Estimated by a model fitted to DFT

Formula & Space group & System & Theory & Remark & Result \\
\hline
Hf0.5Zr0.5O2 in hafnia's polar orthorhombic form, with Hf and Zr in alternate (001) planes & - & complex of substitutional calcium on the zirconium sublattice and a missing hafnium atom & ML-predicted HSE06 & shallow levels aren't counted & thermodynamic 0/-2 level above the valence band 1.44 eV \\
InP & F-43m & +3 state of Al in interstitial configuration, zinc-blende & surrogate r2SCAN & - & energy barrier for diffusion (excluding formation) 1.57 eV \\